- amorphous Mg36Si25Al24Sr15 oxide: ML-hybrid DFT (HSE06) (remark: a learned potential made the glass) predicted electronic gap counting tail states 5.1 eV
- Se-Ga-Sb-Te glass (22 at.% Ga, 21 at.% Sb and 17 at.% Te, balance Se): ML-r2SCAN+D3 (remark: a learned potential made the glass) predicted energy gap excluding band tails 1.5 eV